# Predictions of a model fitted to DFT for known or invented materials

- triclinic PtSbF6 in P-1: ML-r²SCAN and HSE06 static dielectric constant 7
- trigonal HfPtTeSe6 in P-31c: ML-r²SCANh predicted electronic band gap 0.9 eV
- Ag2S2O7 in P-1: ML-r2SCAN hole mass 6 mₑ
- Be2MnTeO6 in C2/c: ML-r²SCAN+U (remark: without LO-TO splitting) highest phonon wavenumber at q = 0 (without LO–TO splitting) 869 cm-1
- tetragonal NbU2Ge2(3 1 0) surface in P4/mbm: ML-r2SCAN work function Φ 3.5 eV
- amorphous Sb16Te8Se76: ML-r²SCAN+D3 (remark: a learned potential made the glass) E_form 0.0 eV/atom
- monoclinic Mn2KF7 in C2: ML-HSE06 predicted electronic band gap 3.0 eV
- monoclinic Pb2Au2Pd(1 1 0) surface in C2/c: ML-r2SCAN work function Φ 4.1 eV
- Dy2ZrCr9InGa2Pd3 in P3m1, (01-14) surface: an ML model of the study of adsorption in HSE06+D4 (starting from r²SCAN's structures) HSE06-D4 adsorption energy of H2O -1.1 eV
- rhombohedral Zn30V3As2O40 in R3: ML-GW (G0W0@r²SCAN) predicted electronic band gap 1.2 eV
- LiInMo3O8 in P3m1, Cr on Li's site, in the growth that favours it most: ML-r²SCAN with HSE06 band edges (remark: further charges may be stable) energy of defect formation with the Fermi level at the gap centre 0.9 eV
- 1L α-In2Se3 (octahedral In down) supported on Td-MoTe2: ML-r²SCAN+rVV10 with HSE06 band edges (remark: this method failed a lab check) n-SBH -0.2 eV